Throughout this document, values are a machine-learned model's estimates of what the named functional would produce, not calculations or measurements. Some random noise has been added.

Modelling a substitutional Ga atom where W meets SiGe(001) (remark: an idealized interface) with surrogate r2SCAN, one finds that the segregation energy (energy change on moving the dopant from inside the semiconductor to its most stable interface site) is -0.4 eV.
Within surrogate HSE06, the E_bind for neutral defects (energy released on pairing) for substitutional Cu on the Ge site complexed with the Ag interstitial in rutile germanium dioxide (P4_2/mnm) comes to about 3.6 eV.
Surrogate HSE06 binding energy Eb for neutral defects (positive = bound) for substitutional Mn next to interstitial Ti in α-Ge: about 2.8 eV.
In this work, the E_bind (energy cost of separating the pair) for neutral defects for In on Si's site next to Re on Si's site in diamond cubic Si (Fd-3m) at the surrogate HSE06 level is -0.4 eV.
For the separation energy per unit area (after relaxation, impurity kept on the side that minimizes the energy) of Co(0001) on WO3(001) (monoclinic tungsten trioxide structure) with 1/3 ML of B between them (remark: not checked against measurements), surrogate r2SCAN yields 0.9 J/m^2.
In this work, the total vacancy-dopant binding energy for a dopant-vacancy complex of composition N2C2V in diamond cubic Si (No. 227) (remark: all defects neutral) at the surrogate HSE06 level is 6.24 eV.
With surrogate r2SCAN+rVV10, the relaxed work of separation for a layer of Ti(0001) on a substrate of NbO(110) (niobium monoxide structure) with S at an areal density of 8.0 nm^-2 sandwiched between them (remark: this method has passed no lab check, and failed one on pairs that react) is about 2.6 J/m^2.
For the pairing energy for neutral pair from neutral constituents (> 0 is attractive) of the Cu-S pair (Cu(i)–S(As)) in CuAu-type In0.5Ga0.5As (ordered alloy), surrogate HSE06 yields about 0.3 eV.
The surrogate HSE06 number for the binding energy Eb (neutral pair from neutral constituents, isolated defects minus complex) of Y on B's site next to interstitial Mn in h-BN (P63/mmc) is 0.86 eV.
The entry for the carbon–selenium complex (C_Mg–Se_O) in rock salt magnesium oxide records the surrogate HSE06 complex binding energy (neutral defects, positive means attraction) as 1.4 eV.
The surrogate r2SCAN functional places the bulk-to-interface segregation energy for the Bi_Ge substitutional defect placed at the YSn3-on-Ge(001) interface (remark: an idealized interface) at about -1.6 eV.
What does surrogate r2SCAN give for the segregation energy (negative when the best interface site is more stable than a site inside the semiconductor) of Be at a site normally held by Si at the Nb3Au2 (relaxed from COD 1510447)/SiGe(110) interface (remark: an idealized interface)? -1.20 eV.
Here the segregation energy per dopant atom for an extra Nb atom between lattice sites at the Ni3Ge (Cu3Au type)/Si(001) interface (remark: an idealized interface) is given by surrogate r2SCAN as about -2.03 eV.
The surrogate r2SCAN relaxed separation work (lower of the values for leaving the impurity on the film or on the substrate) for Sn(100)/TaN(001) (rock salt structure) with 8.3 atoms/nm² of Cl between film and substrate (remark: not checked against measurements) is 0.0 J/m^2.
Result for an interstitial Cr atom at the buried interface of YGa6-covered Si(001) (remark: an idealized interface), surrogate r2SCAN level, segregation energy per dopant atom: about -0.5 eV.
